Estimated by a model fitted to DFT

crystal  theory  remark  result
F-43m LiAlSi(100) on P4/nmm LaCuOSe(100)  ML-estimated r2SCAN+rVV10  -  ideal work of separation (W_sep) 1.46 J m⁻²
cubic TaN(100) on top of NbC(100)  ML-estimated r2SCAN+rVV10  -  ideal work of separation (W_sep) 3.91 J m⁻²
Sr(001) on NiSi2(110) (fluorite structure)  ML-estimated r2SCAN+rVV10  this method has passed no lab check, and failed one on pairs that react  separation work 1.94 J m⁻²
Ta2C(0001) on top of α-W(110)  ML-estimated r2SCAN+rVV10  -  ideal work of separation (W_sep) 6.03 J m⁻²
SnO2(110) on top of SiO2(100) [P41212]  ML-estimated r2SCAN+rVV10  -  ideal work of separation (W_sep) 2.82 J m⁻²
Au2O3(100) on top of WSe2(0001)  ML-estimated r2SCAN+rVV10  -  ideal work of separation (W_sep) 0.48 J m⁻²
NbRh3(100) on top of CoSi(100)  ML-estimated r2SCAN+rVV10  -  ideal work of separation (W_sep) 4.4 J m⁻²
β-MoTe2(001) on top of CuTe(001)  ML-estimated r2SCAN+rVV10  -  ideal work of separation (W_sep) 0.27 J m⁻²